{"compound": "monoclinic Ca2Si2Ga", "space_group": "No. 12", "method": "ML-r2SCAN+rVV10", "bare intraband plasma frequency ħω_p [eV]": 2.61}
{"compound": "tetragonal Pd2Al3", "space_group": "No. 139", "method": "ML-r²SCAN", "bare intraband plasma frequency ħω_p [eV]": 6.08}
{"compound": "rhombohedral Ca2CuZn6Ga", "space_group": "No. 166", "method": "ML-r²SCAN", "bare intraband plasma frequency ħω_p [eV]": 4.34}
{"compound": "orthorhombic Y2NiRuGa4", "space_group": "No. 38", "method": "ML-r²SCAN", "bare intraband plasma frequency ħω_p [eV]": 3.81}
{"compound": "cubic HfPdPtAl", "space_group": "No. 216", "method": "ML-r²SCAN", "bare intraband plasma frequency ħω_p [eV]": 5.06}
{"compound": "hexagonal Ca4Al7Zn3GaW9", "space_group": "No. 189", "method": "ML-r²SCAN", "bare intraband plasma frequency ħω_p [eV]": 2.46}
{"compound": "NiRhCu4", "space_group": "P4/mmm", "method": "ML-r²SCAN", "bare intraband plasma frequency ħω_p [eV]": 5.76}
{"compound": "orthorhombic Zr3Ag4Si4", "space_group": "No. 71", "method": "ML-r²SCAN", "bare intraband plasma frequency ħω_p [eV]": 2.76}